According to ML-r2SCAN with HSE06's shift, amorphous Ge8Si32As6Te54 (at.%) (remark: a learned potential made the glass; this method failed a lab check) has a predicted Tauc bandgap E_g of 1.03 eV. According to ML-r2SCAN with HSE06's shift, amorphous (Al2O3)0.508(HfO2)0.333(Y2O3)0.158 (remark: a learned potential made the glass; this method failed a lab check) has a predicted Tauc bandgap E_g of 5.87 eV. According to ML-r2SCAN with HSE06's shift, amorphous (MgO)0.658(Al2O3)0.235(Nb2O5)0.107 (remark: a learned potential made the glass; this method failed a lab check) has a predicted Tauc bandgap E_g of 4.66 eV. At the ML-r2SCAN with HSE06's shift level, amorphous As22Se45Sn26Te7 (remark: a learned potential made the glass; this method failed a lab check) shows a predicted Tauc bandgap E_g of 0.89 eV. According to ML-r2SCAN with HSE06's shift, amorphous Ge25As17Sb40Te18 (at.%) (remark: a learned potential made the glass; this method failed a lab check) has a predicted Tauc bandgap E_g of 0.27 eV. At the ML-r2SCAN with HSE06's shift level, amorphous Ge25Te66Se9 (at.%) (remark: a learned potential made the glass; this method failed a lab check) shows a predicted Tauc bandgap E_g of 0.65 eV. At the ML-r2SCAN with HSE06's shift level, amorphous Li0.61B0.39O0.22N0.45 (remark: a learned potential made the glass; this method failed a lab check) shows a predicted Tauc bandgap E_g of 4.55 eV. According to ML-r2SCAN with HSE06's shift, amorphous Hf0.64Si0.2Zr0.16O0.71N0.86 (remark: a learned potential made the glass; this method failed a lab check) has a predicted Tauc bandgap E_g of 3.30 eV. According to ML-r2SCAN with HSE06's shift, amorphous (Ga2O3)0.399(SiO2)0.406(SnO2)0.196 (remark: a learned potential made the glass; this method failed a lab check) has a predicted Tauc bandgap E_g of 3.69 eV. According to ML-r2SCAN with HSE06's shift, amorphous Si0.55Sr0.45O0.77N0.52 (remark: a learned potential made the glass; this method failed a lab check) has a predicted Tauc bandgap E_g of 4.41 eV. At the ML-r2SCAN with HSE06's shift level, amorphous (Y2O3)0.418(GeO2)0.298(HfO2)0.199(PbO)0.085 (remark: a learned potential made the glass; this method failed a lab check) shows a predicted Tauc bandgap E_g of 4.62 eV. According to ML-r2SCAN with HSE06's shift, amorphous Al25Ge52Se23 (at.%) (remark: a learned potential made the glass; this method failed a lab check) has a predicted Tauc bandgap E_g of 1.15 eV. According to ML-r2SCAN with HSE06's shift, amorphous Al0.51Si0.33Ba0.16O0.65N0.62 (remark: a learned potential made the glass; this method failed a lab check) has a predicted Tauc bandgap E_g of 4.41 eV. At the ML-r2SCAN with HSE06's shift level, amorphous W87Mg13 oxide (remark: a learned potential made the glass; this method failed a lab check) shows a predicted Tauc bandgap E_g of 4.08 eV. At the ML-r2SCAN with HSE06's shift level, amorphous (SnO2)0.59(Al2O3)0.282(SiO2)0.128 (remark: a learned potential made the glass; this method failed a lab check) shows a predicted Tauc bandgap E_g of 3.27 eV. According to ML-r2SCAN with HSE06's shift, amorphous (ZnO)0.53(WO3)0.24(SiO2)0.23 (remark: a learned potential made the glass; this method failed a lab check) has a predicted Tauc bandgap E_g of 4.31 eV.